Estimates, from a fitted model

# ML-estimated compression modulus [GPa]; ML-estimated thermal conductivity [W m⁻¹ K⁻¹]; ML-estimated Debye temperature θ_D [K]; ML-estimated volume per atom [Å³ per atom]
Hg<sub>2</sub>S (R-3m) is 24.6 1.06 109 24
Ti<sub>0.8</sub>Co<sub>0.2</sub> (Im-3m) is 120 16.0 372 15.7
Na<sub>0.8</sub>Li<sub>0.2</sub> (Im-3m) is 7.4 90 173 35
CaMg<sub>3</sub>Ti<sub>4</sub>O<sub>12</sub> is 184 2.92 708 10.3
Ce<sub>2</sub>SnC is 66 3.59 227 25
GdSi<sub>2</sub>Pt (Immm) is 135 17.3 331 17.9
PbCr2O4 is 135 3.38 345 12.3
Al<sub>2</sub>SiS<sub>5</sub> is 50.1 3.05 400 20
Cd<sub>2</sub>CO<sub>4</sub> is 102 3.23 320 12.2
Fe<sub>1.5</sub>Mg<sub>0.5</sub>SiO<sub>4</sub> (Fd-3m) is 192 3.77 651 9.8
Cd(CO)<sub>2</sub> (Pn-3m) is 59 3.20 286 13.3
Nd<sub>2</sub>Co<sub>15</sub>Ga<sub>2</sub> is 129 13.9 322 13.7
K2Rb4Mn2Se5 is 20.2 0.94 160 34
Hf<sub>0.1</sub>Zr<sub>0.9</sub>As<sub>2</sub> is 123 4.01 381 18.8
FeBi<sub>3</sub> (Pnma) is 49.9 4.53 136 26
Ga<sub>5</sub>Cu<sub>6</sub> is 109 58 338 14.0